Estimated by a model fitted to DFT

wurtzite GaN (P63mc), interstitial O beside substitutional S on the N sublattice
functional: ML-predicted HSE06
charge-conserving binding energy for S_N(+1) + O_i(0) → S_N–O_i(+1): -0.02 eV